# Surrogate-model predictions for possibly hypothetical materials (not first-principles results)

Formula	Space group	Method	Remark	Result
Sc₂NbN₂Se(011̄3) surface	P3̄m1	ML-r²SCAN	-	work function 3.1 eV
a-S-Ge-Sb (36 at.% Ge and 17 at.% Sb, balance S)	-	ML-r2SCAN+D3	a learned potential made the glass	formation energy -0.1 eV/atom